ML-r2SCAN+rVV10 predicts that tetragonal HfO2 (100) with a cubic Rb2SnCl6 (110) overlayer (remark: this method failed a lab check) has an interfacial work of separation of 0.4 J m-2.
ML-r2SCAN+rVV10 predicts that I-4 Ti3Ge(101) on P21/c ZrO2(110) (remark: this method failed a lab check) has an interfacial work of separation of 2.4 J m-2.
ML-r2SCAN+rVV10 gives cubic ZrW2 (111) with a cubic LaMg2 (111) overlayer (remark: this method failed a lab check) an interfacial work of separation of 3.8 J m-2.
ML-r2SCAN+rVV10 predicts that Fm-3m TbAs(100) on Pm-3m SrTl(111) (remark: this method failed a lab check) has an interfacial work of separation of 1.1 J m-2.
ML-r2SCAN+rVV10 gives cubic InTe (110) with a trigonal PtTe2 (0001) overlayer (remark: this method failed a lab check) an interfacial work of separation of 0.4 J m-2.
ML-r2SCAN+rVV10 gives tetragonal SnO (001) with a tetragonal FePt (001) overlayer (remark: this method failed a lab check) an interfacial work of separation of 1.7 J m-2.
ML-r2SCAN+rVV10 gives rhombohedral TlBiS2 (01-12) with a cubic CuAu3 (110) overlayer (remark: this method failed a lab check) an interfacial work of separation of 1.3 J m-2.
ML-r2SCAN+rVV10 predicts that tetragonal SnO2 (110) with a trigonal Pr2O2S (0001) overlayer (remark: this method failed a lab check) has an interfacial work of separation of 1.2 J m-2.
ML-r2SCAN+rVV10 gives cubic TiPtSn (110) with a hexagonal Pt2Si3 (0001) overlayer (remark: this method failed a lab check) an interfacial work of separation of 2.8 J m-2.
ML-r2SCAN+rVV10 gives tetragonal SnO2 (110) with a monoclinic TiO (001) overlayer (remark: this method failed a lab check) an interfacial work of separation of 2.9 J m-2.
ML-r2SCAN+rVV10 gives hexagonal LaZn5 (10-10) with a hexagonal Tb (10-11) overlayer (remark: this method failed a lab check) an interfacial work of separation of 2.7 J m-2.
ML-r2SCAN+rVV10 gives tetragonal ZnF2 (101) with a tetragonal CuInSe2 (110) overlayer (remark: this method failed a lab check) an interfacial work of separation of 0.6 J m-2.
ML-r2SCAN+rVV10 gives orthorhombic CaTi2O4 (010) with a rhombohedral Ba3Nb2O8 (0001) overlayer (remark: this method failed a lab check) an interfacial work of separation of 1.3 J m-2.
ML-r2SCAN+rVV10 gives rhombohedral Ti5Al2C3 (0001) with an orthorhombic Cu3Sn (100) overlayer (remark: this method failed a lab check) an interfacial work of separation of 3.8 J m-2.
ML-r2SCAN+rVV10 predicts that trigonal BaMg2P2 (0001) with a tetragonal TiAl3 (001) overlayer (remark: this method failed a lab check) has an interfacial work of separation of 1.5 J m-2.
ML-r2SCAN+rVV10 predicts that Cmc21 HfGeTe4(010) on Fm-3m BaSe(100) (remark: this method failed a lab check) has an interfacial work of separation of 0.3 J m-2.